Calculated results with some random noise added

Interstitial copper diffusion in Sc2O3 (Ia-3) (bixbyite, charge +2, unpaired electrons: 1) was studied in approximate r2SCAN, where its migration barrier (in all three dimensions) equals 0.69 eV.

The V_O-V_Si pair in α-quartz SiO2 was studied in approximate HSE06 (remark: v_O–v_Si(-4) may not be converged; v_Si(-4) may not be converged), where its energy gain upon v_O(0) + v_Si(-4) → v_O–v_Si(-4) equals 1.21 eV.

Within approximate HSE06, the Si_In-V_O pair in bixbyite In2O3 is found to have a binding energy (positive if they attract) (between neutral defects) of -0.06 eV.

Within approximate HSE06, Sn substituting for Ge directly beside a single O interstitial in zinc-blende SiGe (an ordered alloy) (remark: Sn_Ge–O_i(0) can rearrange into a lower defect; Sn_Ge(0) can rearrange into a lower defect) is found to have a binding energy (positive if they attract) (between neutral defects) of 0.01 eV.

Within approximate HSE06, the C_Si-H_i complex in 3C-SiC (F-43m) is found to have a E_B (neutral) of 2.48 eV.

Within approximate HSE06, the C_Si-Zn_Si complex in diamond cubic Si (Fd-3m) is found to have a binding energy (positive if they attract) (C_Si(0) + Zn_Si(0) → C_Si–Zn_Si(0)) of 0.62 eV.

Interstitial vanadium diffusion in hafnium oxide HfO₂ (Pca2₁) (polar orthorhombic, doubly positive, unpaired electrons: 3) was studied in approximate r²SCAN (remark: r2SCAN's barrier changed by +0.32 eV from the smaller supercell to the larger, so it may not be converged in the cell's size), where its energy barrier for migration along [0 0 1] equals 3.31 eV.

Within approximate HSE06, the +1 state of interstitial Co in BN (F-43m) (zinc-blende, unpaired electrons: 2) is found to have a migration energy (in all three dimensions) of 1.41 eV.

Within approximate HSE06, the V_O defect paired with a single Li atom replacing Zn at nearest-neighbour distance in crystalline InGaZnO4, with Ga and Zn ordered in rows is found to have a ε(+1/-1) − E_V of 3.07 eV.

Within approximate r2SCAN, Mo in interstitial configuration with charge +6 in rhombohedral LiTaO3 (remark: In r2SCAN the search met a form with two or more host atoms on other elements' sites, 2.7 eV under the path's top; The lowest form's or the saddle's largest moves, in the smaller cell and then in HSE06, add up to over 0.8 Å, so HSE06's value is less sure) is found to have a diffusion barrier (within the (0 0 1) plane) of 4.1 eV.

The Cu_Zn-V_Zn pair in wurtzite ZnO (P63mc) was studied in approximate HSE06, where its thermodynamic 0/-1 level above the valence band equals 0.64 eV.

The 1NN complex of the H_i defect with Na substituting for Ca in fluorite CaF2 was studied in approximate HSE06, where its energy released by the reaction Na_Ca(0) + H_i(+1) → Na_Ca–H_i(+1) equals 0.72 eV.

Within approximate HSE06, one La atom in place of a host Zr atom immediately neighbouring a single La atom replacing Zr in m-ZrO2 (remark: the host may rearrange around La_Zr–La_Zr(+2); the host may rearrange around La_Zr–La_Zr(0)) is found to have a ε(+2/0) − E_V of -0.49 eV.

Al on Ge's site next to F on O's site in quartz-type GeO2 was studied in approximate HSE06, where its complex binding energy, Al_Ge(-1) + F_O(+1) → Al_Ge–F_O(0) equals 1.44 eV.

Ag on interstitial sites, q = +1 in MgO (rock-salt) was studied in approximate r2SCAN, where its migration enthalpy (in all three dimensions) equals 0.31 eV.

Within approximate r2SCAN, the interstitial Pd atom, q = 0 in GaN (P63mc) (wurtzite) is found to have a hopping barrier for long-range diffusion (within the (0 0 1) plane) of 0.38 eV.

Within approximate HSE06, the nearest-neighbour pair of the C_O substitutional defect and a single Zr atom replacing Al in α-Al2O3 is found to have a +3/+2 thermodynamic level below the CBM of 5.72 eV.

Be substituting Zn and migrating via a Zn vacancy [-2] in zinc-blende ZnSe was studied in approximate HSE06, where its migration enthalpy (in all three dimensions) equals 2.18 eV.

Within approximate HSE06, the 1NN complex of Ga on the As sublattice with the Se-on-As substitution in ZB GaAs is found to have a +1/0 ionization level above the VBM of 0.62 eV.

Within approximate HSE06, C on the O sublattice in the first coordination shell of a single Ga atom replacing Hf in Hf0.5Zr0.5O2 in hafnia's polar orthorhombic form, with Hf and Zr in alternate (001) planes (remark: the host may rearrange around C_O–Ga_Hf(+5); C_O–Ga_Hf(+5) may not be converged; the host may rearrange around C_O(+6); C_O(+6) may not be converged; the host may rearrange around Ga_Hf(+1)) is found to have a binding energy (Fermi level at the host's own trapped hole's level) of 1.92 eV.

Within approximate HSE06, the N_O-Si_Hf pair in hafnon (HfSiO4) is found to have an energy gain upon N_O(+1) + Si_Hf(0) → N_O–Si_Hf(+1) of 1.99 eV.

Within approximate HSE06, a complex of Al on the Si site and La on the Zr site in zircon-type ZrSiO4 (remark: the host may rearrange around Al_Si–La_Zr(+1)) is found to have a fixed-charge binding energy (q = +1) of 0.43 eV.

N on O's site in rutile SnO2 (P42/mnm) was studied in approximate HSE06 (remark: N_O(+5) can rearrange into a lower defect; N_O(+5) may not be converged; N_O(+4) may not be converged; the host may rearrange around N_O(+4); the host may rearrange around N_O(+5)), where its thermodynamic charge transition level (+5/+4) from the valence band equals 0.49 eV.

Palladium migration by the vacancy mechanism in Ag (Fm-3m) (fcc, on Ag's site, paired with a vacancy of Ag) was studied in approximate r2SCAN, where its energy barrier for diffusion (excluding formation) (in all three dimensions) equals 1.14 eV.

The +2 state of interstitially diffusing Mo in orthorhombic Si2N2O (unpaired electrons: 4) was studied in approximate r2SCAN, where its hopping barrier for long-range diffusion (along [0 0 1]) equals 0.61 eV.

F_int in Cu (fcc) was studied in approximate r2SCAN, where its migration barrier (in all three dimensions) equals 0.03 eV.

A vacant Ga site in β-Ga2O3 was studied in approximate HSE06 (remark: v_Ga(+1) can rearrange into a lower defect; the host may rearrange around v_Ga(+1); v_Ga can rearrange into a lower defect), where its transition level above valence band (+1/-1) equals 1.59 eV.

Within approximate HSE06, a boron atom occupying an aluminum site paired with a Zr_Al substitution in wurtzite AlN (P63mc) (remark: some electrons of B_Al–Zr_Al(-2) may be the host's own) is found to have a transition level for -1/-2 relative to the VBM of 5.13 eV.

Within approximate HSE06, Si on Al's site next to Te on As's site in zinc-blende AlAs (F-43m) is found to have a binding energy of the pair in charge state 0 of 1.27 eV.

He interstitial, q = 0 in La2O3 (P-3m1) (hexagonal) was studied in approximate r2SCAN (remark: The lowest form's or the saddle's largest moves, in the smaller cell and then in HSE06, add up to over 0.8 Å, so HSE06's value is less sure), where its rate-limiting migration barrier (within the (0 0 1) plane) equals 0.71 eV.

Within approximate HSE06, a vacant C site and N at a site normally held by C side by side in diamond (C) is found to have a fixed-charge binding energy (q = -1) of 4.52 eV.